These calculated values have been blurred a little, so none is exact

{"compound": "α-Al2O3", "system": "C on O's site next to Zr on Al's site", "method": "approximate HSE06", "transition level above valence band (0/-1) [eV]": 4.23}